Estimates for ideal, clean interfaces

We ran surrogate r2SCAN+rVV10 on a cubic Ca(110)/cubic TiRu(111) junction and found that its interface separation energy is 2.7 J m-2.

When a hexagonal SrPd5(0001)/hexagonal CuS(0001) junction is calculated with surrogate r2SCAN+rVV10, the interface separation energy is 2 J m-2.

We ran surrogate r2SCAN+rVV10 on a tetragonal TiGa3(112)/trigonal SiO2(10-10) junction (remark: this method failed a lab check: work of separation) and found that its interface separation energy is 2.7 J m-2.

We ran surrogate r2SCAN+rVV10 on an orthorhombic CrSBr(001)/tetragonal SnO2(110) junction and found that its interface separation energy is 0.3 J m-2.

When CuZn(110) deposited on Al-terminated Ta2AlC(0001) is calculated with surrogate r2SCAN+rVV10 (remark: this method has passed no lab check, and failed one on pairs that react), the work of interfacial separation per unit area is 2.8 J m-2.

We ran surrogate r2SCAN+rVV10 on Pd(111) deposited on ZrSiO4(100) (remark: this method failed a lab check: a work of adhesion's change between two substrates) and found that its work of interfacial separation per unit area is 1 J m-2.

When Pm-3m ScPt3(110) on P212121 Ag2GeO3(001) is calculated with surrogate r2SCAN+rVV10 (remark: this method failed a lab check: work of separation), the interface separation energy is 2.7 J m-2.

When Li(110) deposited on SnO(001) is calculated with surrogate r2SCAN+rVV10 (remark: this method failed a lab check: a work of adhesion's change between two substrates), the work of interfacial separation per unit area is 0.7 J m-2.